According to ML-DFT-r2SCAN, ZrMn2Fe3 (space group R3m) has an E_coh of 4.35 eV/atom.

At the ML-DFT-r2SCAN level, CaHf2ZrNi2Hg (space group R3m) shows a real part of the dielectric function at 633 nm of 2.9.

At the ML-DFT-r2SCAN level, Rh2Cu3 (space group R-3m) shows an interband imaginary permittivity ε″ at 1.25 eV of 44.8.

At the ML-DFT-r2SCAN level, BeZn2(PO4)2 (space group P-1) shows a frequency of the highest polar LO mode of 1235 cm⁻¹.

According to ML-DFT-r2SCAN, LaPt2Ca3 (space group P6/mmm) has a solar absorptance α_s (opaque) of 43.1 %.

According to ML-DFT-r2SCAN, Zn3Pd2Pt7Rh2 (space group Cm) has an atomic volume of 14.6 Å³ per atom.

At the ML-DFT-r2SCAN level, La2Cu3AlGa4 (space group P-4m2) shows an optical dielectric constant (imaginary part, 633 nm) of 18.4.

According to ML-DD-r2SCANH with spin-orbit coupling, Mg2NbN3 (space group Cmc2_1) has a bandgap difference (lowest direct − fundamental, DD-r2SCANH) of 0.205 eV.

According to ML-r2SCAN+rVV10 and PBEsol+U, Mg2MnTe2Se4 (space group P1) has a maximum shear piezoelectric charge constant of 19.5 pC/N.

According to ML-DFT-r2SCAN, Ra3In6Al6Si6O32F2 (space group P-1) has an atomic volume of 12.6 Å³ per atom.

According to ML-DFT-r2SCAN, Se5TiSn3 (space group R-3m) has a phonon free energy F_ph(100 K) of 13.2 meV per atom.

According to ML-r2SCAN+rVV10, Ba4TeSeS2 (space group P2/m) (calculated at 300 K) has a C_V/V of 1.12 MJ/(m³ K).